crystal  space group  functional  absorption coefficient at 589 nm from direct transitions [per μm]
O10Sn3Ti2  Cmm2  ML-r²SCAN shifted to the HSE06 gap  0.0
La2O9S2  P-1  ML-r²SCAN shifted to the HSE06 gap+SOC  0.0
Li3AsO4  R3c  ML-r²SCAN shifted to the HSE06 gap  0.0
BeO4Sn3  Pmn21  ML-r²SCAN shifted to the HSE06 gap  0.4
F11MgReRh  P21/c  ML-r²SCAN shifted to the HSE06 gap  0.0
As2Se5Si  C2  ML-r²SCAN+rVV10 shifted to the HSE06 gap  0.2
Al3MgO13P3  P21  ML-r²SCAN+U shifted to the HSE06 gap  0.0
F6GeHg3O2  R-3m  ML-r²SCAN+rVV10 shifted to the HSE06 gap  0.0
CrS3Si  P43212  ML-r²SCAN+rVV10 shifted to the HSE06 gap  0.1
CoF6FrMg  Imma  ML-r²SCAN+U shifted to the HSE06 gap  0.0
As2Cs2H18Mn16N4O12  P-1  ML-r²SCAN+rVV10 shifted to the HSE06 gap  0.1
Cu2Fe3Nb(AsO4)6  P1  ML-r²SCAN+U shifted to the HSE06 gap  0.0
ZnAu2O4  I41/a  ML-r²SCAN shifted to the HSE06 gap  0.0
Ge6H14N8NiO2  P21/c  ML-r²SCAN+rVV10 shifted to the HSE06 gap  0.0
GeI11MnRb7  Pna21  ML-r²SCAN+U+rVV10 shifted to the HSE06 gap  0.0
F6Hg3O2Si  P-3m1  ML-r²SCAN+rVV10 shifted to the HSE06 gap  0.0
CaIrP2Rh  P3221  ML-r²SCAN shifted to the HSE06 gap  60.7
Au3VTe4  P-43m  ML-r²SCAN shifted to the HSE06 gap  39.9
Ag3Cr6Ir2K15O9S24  P-1  ML-r²SCAN shifted to the HSE06 gap  11.0
Ca3O12Rb4SrU2  P-1  ML-r²SCAN shifted to the HSE06 gap  0.0
SrSn2F11  Cmmm  ML-r²SCAN shifted to the HSE06 gap  0.0
Co2H28N24  P-1  ML-r²SCAN+rVV10 shifted to the HSE06 gap  0.0
B2Ca3O12W2  P-1  ML-r²SCAN shifted to the HSE06 gap  0.0
Ca3Cs4I10  I4/mmm  ML-r²SCAN+rVV10 shifted to the HSE06 gap  0.0
Sr2YMnFeP3O15  P212121  ML-r²SCAN+U shifted to the HSE06 gap  0.0
Ba3Bi2S4Se2  Immm  ML-r²SCAN+rVV10 shifted to the HSE06 gap  3.6
GeTe5Zn4  I-42m  ML-r²SCAN+rVV10 shifted to the HSE06 gap  12.1
MgInSe2Br  P-1  ML-r²SCAN+rVV10 shifted to the HSE06 gap  0.0
C16H15Sb3  P-1  ML-r²SCAN+rVV10 shifted to the HSE06 gap  0.0
BaGe6N8  Imm2  ML-r²SCAN shifted to the HSE06 gap  0.0
Mg3SeTe2  Cc  ML-r²SCAN+rVV10 shifted to the HSE06 gap  0.0
F5O2Sr2  Cmmm  ML-r²SCAN shifted to the HSE06 gap  5.9